Estimates for ideal, clean interfaces

Formula, Theory, Remark, Work per unit area to separate the interface into two free surfaces [J/m2]
I41md NbAs(001) on R-3m PdCoO2(01-12), ML-predicted r²SCAN+rVV10, -, 3.81
Fe3O4 (111) on top of hexagonal Si3N4 (10-10), ML-predicted r²SCAN+rVV10, this method failed a lab check: work of separation, 2.92
Na (110) on top of CoPt (100), ML-predicted r²SCAN+rVV10, -, 2.15
Ru (10-10) on top of IrGe4 (0001), ML-predicted r²SCAN+rVV10, -, 3.79
P-6m2 MoC(11-20) on P63/mmc Lu(10-10), ML-predicted r²SCAN+rVV10, -, 3.84
ZrMo2 (110) on top of WO3 (001), ML-predicted r²SCAN+rVV10, this method failed a lab check: work of separation, 2.52
bcc W (110) on top of hexagonal GaN (11-20), ML-predicted r²SCAN+rVV10, this method failed a lab check: work of separation, 3.04
Cmcm NbB(111) on Pnma Pt2Ge3(100), ML-predicted r²SCAN+rVV10, -, 3.4